## Be₂CoIn₄SeTe₈ [P3m1, no. 156]
ML-r²SCAN+rVV10 results
ΔH_f: -0.38 eV/atom